Estimated by a model fitted to DFT

Calculations on Br on As's site next to interstitial K in zinc-blende GaAs (F-43m) with estimated HSE yield a binding energy ((Br_As-K_i)^• from Br_As^× + K_i^•, isolated defects minus complex) of 0.22 eV.

With surrogate HSE, we obtain for As on W's site next to Ti on W's site in 2H-WS2 (P63/mmc) (remark: shallow levels aren't counted) a (−1/−2) double acceptor level above the valence band of 0.74 eV.

With estimated HSE, we obtain for interstitial C next to interstitial O in beta-Si3N4 (P63/m) a binding energy (Fermi energy at the valence band edge, isolated defects minus complex) of 1.83 eV.

Calculations on a silicon–vacancy defect pair (Si_Se–V_Se) in 2H-tungsten(IV) selenide with ML-HSE yield a binding energy ((Si_Se-V_Se)′ from Si_Se′ + V_Se^×, isolated defects minus complex) of 0.39 eV.

With ML-predicted HSE, we obtain for Ca on In's site next to interstitial N in bixbyite In2O3 (Ia-3) a binding energy (neutral defects, isolated defects minus complex) of 2.31 eV.

Calculations on Ti on Ca's site next to Zn on Ca's site in CaF2 (Fm-3m) with estimated HSE yield a binding energy ((Ti_Ca-Zn_Ca)′′ from Ti_Ca^× + Zn_Ca′′, isolated defects minus complex) of 0.58 eV.

With ML-estimated HSE, we obtain for a tin–nickel defect pair (Sn_Ge–Ni_i) in zinc blende SiGe (chemically ordered alloy) (remark: shallow levels aren't counted) a (+1/0) donor level below the conduction band of 1 eV.

With surrogate r²SCAN, we obtain for Ga_i diffusion in carbon (No. 227) (diamond-cubic, q=+3) a migration barrier of 2.34 eV.

With ML-HSE, we obtain for an iron–selenium defect pair (Fe_Ti–Se_O) in anatase titanium(IV) oxide a binding energy ((Fe_Ti-Se_O)^••• from Fe_Ti′ + Se_O^••••, isolated defects minus complex) of 0.9 eV.

With surrogate HSE, we obtain for a palladium–iron defect pair (Pd_Si–Fe_i) in diamond cubic elemental silicon a binding energy (Fermi energy at the valence band edge, isolated defects minus complex) of 0.3 eV.

Calculations on Si on Hf's site next to interstitial Na in monoclinic HfO2 (P21/c) with estimated HSE yield a binding energy ((Si_Hf-Na_i)^• from Si_Hf^× + Na_i^•, isolated defects minus complex) of 0.88 eV.

With surrogate HSE, we obtain for an indium–vacancy defect pair (In_La–V_O) in rhombohedral lanthanum aluminium oxide (remark: shallow levels aren't counted) a (+2/+1) double donor level above the valence band of 3.61 eV.